Within ML-HSE06 + SOC, the In₀.₄₃₇₅Ga₀.₅₆₂₅As₀.₄₃₇₅Sb₀.₅₆₂₅/In₀.₁₈₇₅Al₀.₈₁₂₅P₀.₂₅Sb₀.₇₅ interface on InAs(001) (remark: this method failed a lab check) is found to have an E_v(first layer) - E_v(second layer) of 0.29 eV.

Within ML-HSE06 + SOC, the Si₁₋ₓGeₓ (x = 0.625)/Si₁₋ₓGeₓ (x = 0.9375) interface on GaAs(110) (remark: this method failed a lab check) is found to have an E_v(first layer) - E_v(second layer) of -0.21 eV.

the InₓGa₁₋ₓSb (x = 0.5)/AlₓGa₁₋ₓSb (x = 0.5) interface on GaSb(001) was studied in ML-HSE06 + SOC (remark: this method failed a lab check), where its E_v(first layer) - E_v(second layer) equals 0.38 eV.

Within ML-HSE06 + SOC, the InₓGa₁₋ₓAs (x = 0.25)/In₀.₂₅Al₀.₅₆₂₅Ga₀.₁₈₇₅N₀.₈₇₅Sb₀.₁₂₅ interface on GaAs(110) (remark: this method failed a lab check) is found to have an E_v(first layer) - E_v(second layer) of 0.64 eV.

Within ML-HSE06 + SOC, GaAs0.875Sb0.125/In0.125Ga0.875P on GaAs0.0625P0.9375(001) (remark: this method failed a lab check) is found to have an E_v(first layer) - E_v(second layer) of 0.89 eV.

the InₓGa₁₋ₓAs (x = 0.75)/AlAs₁₋ₓSbₓ (x = 0.75) interface on GaSb(001) was studied in ML-HSE06 + SOC (remark: this method failed a lab check), where its E_v(first layer) - E_v(second layer) equals -0.01 eV.

In0.9375Al0.0625As0.875Sb0.125/In0.8125Ga0.1875As0.5Sb0.5 on InP(001) was studied in ML-HSE06 + SOC (remark: this method failed a lab check), where its E_v(first layer) - E_v(second layer) equals -0.38 eV.

the In₀.₁₈₇₅Al₀.₆₈₇₅Ga₀.₁₂₅As/AlₓGa₁₋ₓSb (x = 0.125) interface on GaSb(001) was studied in ML-HSE06 + SOC (remark: this method failed a lab check), where its E_v(first layer) - E_v(second layer) equals -0.64 eV.

the AlₓGa₁₋ₓSb (x = 0.5625)/AlₓGa₁₋ₓSb (x = 0.5) interface on InAs(110) was studied in ML-HSE06 + SOC (remark: this method failed a lab check), where its E_v(first layer) - E_v(second layer) equals -0.02 eV.

the Zn₀.₅Mg₀.₅S₀.₃₇₅Se₀.₆₂₅/AlP₁₋ₓSbₓ (x = 0.25) interface on Ge(001) was studied in ML-HSE06 + SOC (remark: this method failed a lab check), where its E_v(first layer) - E_v(second layer) equals -1.38 eV.

the InₓGa₁₋ₓSb (x = 0.1875)/InAs₁₋ₓPₓ (x = 0.625) interface on GaSb(001) was studied in ML-HSE06 + SOC (remark: this method failed a lab check), where its E_v(first layer) - E_v(second layer) equals 0.77 eV.

Within ML-HSE06 + SOC, the InₓGa₁₋ₓSb (x = 0.1875)/InₓGa₁₋ₓAs (x = 0.6875) interface on GaAs₀.₃₁₂₅Sb₀.₆₈₇₅(110) (remark: this method failed a lab check) is found to have an E_v(first layer) - E_v(second layer) of 0.87 eV.

the InₓAl₁₋ₓP (x = 0.625)/CdₓMg₁₋ₓS (x = 0.1875) interface on In₀.₈₁₂₅Ga₀.₁₈₇₅As₀.₃₁₂₅P₀.₆₈₇₅(001) was studied in ML-HSE06 + SOC (remark: this method failed a lab check), where its E_v(first layer) - E_v(second layer) equals 1.53 eV.

Within ML-HSE06 + SOC, the ZnS₁₋ₓTeₓ (x = 0.75)/cadmium sulfide interface on In₀.₆₂₅Al₀.₃₇₅As(001) (remark: this method failed a lab check) is found to have an E_v(first layer) - E_v(second layer) of 1.23 eV.

Within ML-HSE06 + SOC, Zn0.3125Cd0.6875Se/In0.5Ga0.5As on InP(001) (remark: this method failed a lab check) is found to have an E_v(first layer) - E_v(second layer) of -0.78 eV.

the AlₓGa₁₋ₓAs (x = 0.5)/AlₓGa₁₋ₓAs (x = 0.9375) interface on GaAs(001) was studied in ML-HSE06 + SOC (remark: this method failed a lab check), where its E_v(first layer) - E_v(second layer) equals 0.26 eV.

Within ML-HSE06 + SOC, In0.75Ga0.25As/Al0.6875Ga0.3125As0.3125Sb0.6875 on InSb(001) (remark: this method failed a lab check) is found to have an E_v(first layer) - E_v(second layer) of -0.04 eV.

Within ML-HSE06 + SOC, the indium phosphide/InₓAl₁₋ₓAs (x = 0.1875) interface on Al₀.₅Ga₀.₅Sb(001) (remark: this method failed a lab check) is found to have an E_v(first layer) - E_v(second layer) of -0.11 eV.

Within ML-HSE06 + SOC, the AlAs₁₋ₓPₓ (x = 0.75)/In₀.₂₅Al₀.₇₅As₀.₁₈₇₅P₀.₈₁₂₅ interface on GaAs(110) (remark: this method failed a lab check) is found to have an E_v(first layer) - E_v(second layer) of -0.05 eV.

In0.125Ga0.875Sb/In0.625Ga0.375As0.75Sb0.25 on GaSb(110) was studied in ML-HSE06 + SOC (remark: this method failed a lab check), where its E_v(first layer) - E_v(second layer) equals 0.40 eV.

Within ML-HSE06 + SOC, Al0.25Ga0.75N/Mg0.3125Zn0.6875O on ZnO(0001) (remark: this method failed a lab check) is found to have an E_v(first layer) - E_v(second layer) of 0.12 eV.

Within ML-HSE06 + SOC, the GaAs₁₋ₓSbₓ (x = 0.6875)/InₓAl₁₋ₓSb (x = 0.125) interface on InAs(001) (remark: this method failed a lab check) is found to have an E_v(first layer) - E_v(second layer) of 0.25 eV.

Within ML-HSE06 + SOC, In0.0625Al0.25Ga0.6875N/ZnO on GaN(10−10) (remark: this method failed a lab check) is found to have an E_v(first layer) - E_v(second layer) of -0.17 eV.

Within ML-HSE06 + SOC, the InₓAl₁₋ₓAs (x = 0.6875)/zinc telluride interface on GaSb(001) (remark: this method failed a lab check) is found to have an E_v(first layer) - E_v(second layer) of 0.03 eV.